A machine-learned model estimated all of the following values to approximate the stated functional; they are not calculations or measurements. Some random noise has been added.

As for a layer of In(101) on a substrate of V-terminated VB2(0001) (aluminium diboride structure) with F at 11.5 atoms per nm² sandwiched between them (remark: this method has passed no lab check, and failed one on pairs that react), the work of adhesion (energy per area to part the interface into relaxed surfaces, leaving the impurity where the energy is lower) with surrogate r²SCAN+rVV10 comes out at 0.5 J m⁻².
For the interfacial work of separation for TiN(001) on Si2N2O(110) (sinoite structure) with an amount of C equivalent to 0.43 ML trapped beneath the film (remark: this method failed its lab check), the surrogate r²SCAN+rVV10 value is about 1.3 J m⁻².
Q: What is the surrogate r²SCAN+rVV10 relaxed separation work (lower of the values for leaving the impurity on the film or on the substrate) for Be(0001) on NiSi2(110) (fluorite structure) with 12.2 atoms/nm² of O where the two meet (remark: this method has passed no lab check, and failed one on pairs that react)? A: 0.6 J m⁻².
For a system consisting of Cu(001) on YOF(0001) (rhombohedral oxyfluoride structure) with Cr at 0.67 monolayer coverage where the two meet (remark: this method failed a lab check: a work of adhesion's change between two substrates), the surrogate r²SCAN+rVV10 relaxed separation work is 0.81 J m⁻².
As for a layer of Os(0001) on a substrate of CaF2(111) (fluorite structure) with Cl at 1/2 monolayer coverage sandwiched between them (remark: this method failed a lab check: a work of adhesion's change between two substrates), the relaxed separation work with surrogate r²SCAN+rVV10 comes out at 0.4 J m⁻².
For GaN(10-10) (wurtzite structure) covered first with B at an areal density of 6.1 nm^-2 and then with CuZn(110) (remark: not checked against measurements), we find the surrogate r2SCAN relaxed film-substrate work of separation to be about 2.2 J m⁻².
For the Cr(110)/Ta-terminated TaN(0001) (tungsten carbide structure) boundary decorated with a sheet density of 1.0e15 Si atoms per cm² (remark: this method has passed no lab check, and failed one on pairs that react), the surrogate r²SCAN+rVV10 relaxed work of separation (impurity left on the energetically preferred surface) is 3.3 J m⁻².
Evaluating the relaxed work of separation (impurity left on the energetically preferred surface) for the Sn(100)/MoN(0001) (δ-MoN structure) stack with 2/3 ML of O between the layers (remark: not checked against measurements) with surrogate r2SCAN gives 1.0 J m⁻².
In this work, the interfacial work of separation (both surfaces relaxed, impurity retained by the one that binds it more strongly) for the W(110)/V-terminated V3Si(001) (A15 structure) interface after the addition of H at an areal density of 12.6 nm^-2 (remark: not checked against measurements) at the surrogate r2SCAN level is about 2.9 J m⁻².
For the work of separation (relaxed, with the impurity staying on whichever surface gives the lower energy) of a layer of Cu(001) on a substrate of VSi-terminated V3Si(001) (A15 structure) with 4.6e14 atoms/cm² of B sandwiched between them (remark: not checked against measurements), surrogate r2SCAN yields 3.57 J m⁻².
With the surrogate r2SCAN functional, the relaxed work of separation (impurity left on the energetically preferred surface) for Pd(111) in contact with Si2N2O(110) (sinoite structure) across an interface containing Cr at a coverage of 1/2 ML (remark: not checked against measurements) works out to about 1.9 J m⁻².
The entry for the In(101)/RuO2(110) (rutile structure) stack with N impurities at 4.1e14 cm⁻² between the layers (remark: this method has passed no lab check, and failed one on pairs that react) records the surrogate r²SCAN+rVV10 work of separation after relaxation as 1.7 J m⁻².
In the case of Sn(100) on ZnAl2O4(001) (spinel structure) with N at a coverage of 2/3 ML between them (remark: not checked against measurements), the relaxed work of adhesion from surrogate r2SCAN is 0.8 J m⁻².
[surrogate r2SCAN] The work of separation after relaxation for a layer of Pt(001) on a substrate of GaPO4(01-12) (berlinite structure) with 1.1e15 atoms/cm² of O sandwiched between them (remark: not checked against measurements) is about 0.15 J m⁻².
Note on Rh(001) on LaPO4(010) (monazite structure) with N at 2.3 atoms per nm² between them (remark: this method failed a lab check: a work of adhesion's change between two substrates): relaxed work of adhesion with surrogate r²SCAN+rVV10 is about 0.8 J m⁻².
Here the relaxed work of separation (cost per unit area of detaching the film, with the impurity on the more favourable face) for a layer of Au(111) on a substrate of Ta-terminated Ta2N(0001) (ε-Fe2N structure) with 4.1 atoms of H per square nanometre sandwiched between them (remark: not checked against measurements) is given by surrogate r2SCAN as 2.9 J m⁻².
The short answer is that the surrogate r²SCAN+rVV10 work of separation after relaxation for the Pt(001)/RuO2(110) (rutile structure) interface with 5.1e14 B atoms per square centimetre (remark: this method has passed no lab check, and failed one on pairs that react) is 2.1 J m⁻².
